ML-r2SCAN+rVV10 predicts that monoclinic InTaO₄(010)/cubic MgS(100) has a dipole-induced potential shift at the interface of 0.05 eV.